ML-r²SCAN gives ErNiP [#194] (remark: 4f levels left out) an estimated band gap of 0.00 eV.

ML-r2SCAN on a learned potential's paths predicts that O migration by the vacancy mechanism in Nd2CuO4 [P4/ncc] (charge: -2, path: the easiest) has a migration barrier of 0.65 eV.

ML-r²SCAN gives a solid solution of cobalt in titanium at a temperature of 400 K a free energy of segregation to grain boundaries of -0.66 eV.

ML-r2SCAN+rVV10 predicts that a bilayer of CrSbTe4 (remark: this method failed a lab check) has a work of separation of 0.364 J/m².

ML-r2SCAN+rVV10 on a learned potential's paths predicts that vacancy-mediated S self-diffusion in tantalum disulfide [#194] (ion charge: -2, path: the easiest) has a migration barrier of 1.31 eV.

ML-r2SCANh predicts that ScTaAs2O8 [P3121] has an electronic permittivity of 3.47.

ML-r2SCAN+rVV10 gives CuZn(110)/Ti2N(110) (remark: this method failed a lab check) a work of separation of 3.02 J/m².

ML-r²SCAN gives CaTaSiO4N [P-3m1] an estimated band gap of 2.84 eV.

ML-r²SCAN gives Ga16Sn7UO32 [#8] a shear modulus of 30.3 GPa.

ML-r2SCAN+rVV10 gives Fm-3m Ir(110) on top of P-3m1 Sm2O2S(01-11) (remark: this method failed a lab check) a work of separation of 1.91 J/m².

ML-r2SCAN+rVV10 gives Ca6AsN3 [#1] a hole mass of 1.82 m_e.

ML-r²SCAN gives NaGaOSe [#26] (temp. 300 K) an isotopically pure lattice thermal conductivity of 3.8 W/(m K).